Ta2YLaO8(100) surface [C2]; ML-DFT-r2SCAN; E_surf: 1.23 J/m2
P28Mo3 [P1]; ML-DFT-r2SCAN; shear modulus of elasticity: 58 GPa